Formula	Method	Remark	Band offset CBM(second layer) − CBM(first layer) [eV]
AlGaAs (50% Al)–AlAsP (12.5% P) heterointerface on GaAs(110)	ML-HSE06 + SOC	this method failed a lab check	-0.30
InGaN (6.25% In)–Mg0.375Cd0.25Zn0.375O heterointerface on GaN(10−10)	ML-HSE06 + SOC	this method failed a lab check	-0.30
GeSn (12.5% Sn)–SiGe (6.25% Ge) heterointerface on Si(110)	ML-HSE06 + SOC	this method failed a lab check	0.16
In0.125Al0.375Ga0.5N–InGaN (18.75% In) heterointerface on ZnO(0001)	ML-HSE06 + SOC	this method failed a lab check	-0.56
GaAsSb (50% Sb)–InGaAs (75% In) heterointerface on InAs(001)	ML-HSE06 + SOC	this method failed a lab check	-0.44
ZnTe–Zn0.75Mg0.25S0.125Te0.875 heterointerface on GaAs0.5Sb0.5(110)	ML-HSE06 + SOC	this method failed a lab check	-0.18
InGaAs (50% In)–AlSb heterointerface on GaSb(001)	ML-HSE06 + SOC	this method failed a lab check	1.31
InGaP (18.75% In)–In0.6875Al0.0625Ga0.25P heterointerface on GaAs(001)	ML-HSE06 + SOC	this method failed a lab check	-0.16